Surrogate-model predictions

- Im-3m Ta(110) on I4/mcm Hf2Ge(112): estimated r²SCAN+rVV10 work of separation (WoS) 3.91 J/m2
- bcc K (110)/hexagonal Re (10-11): estimated r²SCAN+rVV10 work of separation (WoS) 1.2 J/m2
- C49 ZrSi2 (001)/monoclinic MoO2 (10-1): estimated r²SCAN+rVV10 work of separation (WoS) 1.99 J/m2
- rhombohedral Bi (01-12)/cubic DyH2 (110): estimated r²SCAN+rVV10 work of separation (WoS) 1.04 J/m2
- hexagonal NbN (10-12)/bcc Cr (100): estimated r²SCAN+rVV10 work of separation (WoS) 4.88 J/m2
- I4/mmm In(101) on P4/mmm TiAl(110): estimated r²SCAN+rVV10 work of separation (WoS) 2.03 J/m2
- bcc W (110)/orthorhombic La3TaO7 (001): estimated r²SCAN+rVV10 (remark: this method failed a lab check: work of separation) work of separation (WoS) 1.76 J/m2
- L10 NbIr (101)/monoclinic TaTe2 (20-1): estimated r²SCAN+rVV10 work of separation (WoS) 1.49 J/m2
- fcc Pt (100)/cubic Rb2O (111): estimated r²SCAN+rVV10 (remark: this method failed a lab check: work of separation) work of separation (WoS) 0.91 J/m2
- Pbam Y4C5(100) on P4/nmm CaHCl(001): estimated r²SCAN+rVV10 (remark: this method failed a lab check: work of separation) work of separation (WoS) 0.45 J/m2
- Pm-3m FeRh(110) on R-3m B6P(10-11): estimated r²SCAN+rVV10 (remark: this method failed a lab check: work of separation) work of separation (WoS) 4.38 J/m2
- NaTl-type LiGa (100)/cubic LaNi2 (111): estimated r²SCAN+rVV10 work of separation (WoS) 2.01 J/m2
- cubic ZrRu (110)/β-Lu2Si2O7 (110): estimated r²SCAN+rVV10 (remark: this method failed a lab check: work of separation) work of separation (WoS) 1.39 J/m2
- orthorhombic YGe3 (010)/fcc Pt (100): estimated r²SCAN+rVV10 work of separation (WoS) 4.83 J/m2
- trigonal TiSe2 (0001)/trigonal Ge2Sb2Te5 (0001): estimated r²SCAN+rVV10 (remark: this method failed a lab check: work of separation) work of separation (WoS) 0.29 J/m2
- P6/mmm VB2(10-11) on P63/mmc ScTe(10-13): estimated r²SCAN+rVV10 work of separation (WoS) 2.26 J/m2
- bcc Mo (110)/orthorhombic K2PtS2 (001): estimated r²SCAN+rVV10 (remark: this method failed a lab check: work of separation) work of separation (WoS) 0.38 J/m2
- cubic Fe3O4 (100)/cubic HoTe (100): estimated r²SCAN+rVV10 work of separation (WoS) 2.08 J/m2
- orthorhombic Ni2Ge (100)/orthorhombic IrGe (011): estimated r²SCAN+rVV10 work of separation (WoS) 2.49 J/m2
- cubic Ir (110)/β′-TaRu (110): estimated r²SCAN+rVV10 work of separation (WoS) 6.08 J/m2
- hexagonal LaSeF (10-12)/cubic SrS (100): estimated r²SCAN+rVV10 work of separation (WoS) 0.9 J/m2
- β′-NbRu (101)/tetragonal MoSi2 (101): estimated r²SCAN+rVV10 work of separation (WoS) 4.43 J/m2
- Al (111)/N-terminated Ti3AlN (111) (antiperovskite structure) interface: estimated r²SCAN+rVV10 (remark: this method has passed no lab check, and failed one on pairs that react) interfacial cleavage energy 2.26 J/m2
- monoclinic Ba3P14 (010)/hexagonal GaN (10-10): estimated r²SCAN+rVV10 work of separation (WoS) 0.95 J/m2
- cubic CoAl (110)/tetragonal Li2CN2 (101): estimated r²SCAN+rVV10 (remark: this method failed a lab check: work of separation) work of separation (WoS) 0.49 J/m2
- cubic ScNiBi (100)/tetragonal Ca4As2O (001): estimated r²SCAN+rVV10 work of separation (WoS) 1.63 J/m2
- P6/mmm SrPd5(10-10) on P63/mmc Pr(0001): estimated r²SCAN+rVV10 work of separation (WoS) 3.74 J/m2
- hexagonal NiAs (10-11)/tetragonal Th2N2Te (101): estimated r²SCAN+rVV10 (remark: this method failed a lab check: work of separation) work of separation (WoS) 1.49 J/m2
- CaCu5-type YCo5 (0001)/orthorhombic Si2N2O (010): estimated r²SCAN+rVV10 (remark: this method failed a lab check: work of separation) work of separation (WoS) 2.85 J/m2
- monoclinic Ta2O5 (100)/monoclinic Bi2O3 (010): estimated r²SCAN+rVV10 work of separation (WoS) 0.65 J/m2
- P41212 SiO2(001) on Pnma CaH2(100): estimated r²SCAN+rVV10 work of separation (WoS) 2.22 J/m2
- Pm-3m Ni3Si(110) on P-3m1 CaMg2N2(0001): estimated r²SCAN+rVV10 (remark: this method failed a lab check: work of separation) work of separation (WoS) 2.12 J/m2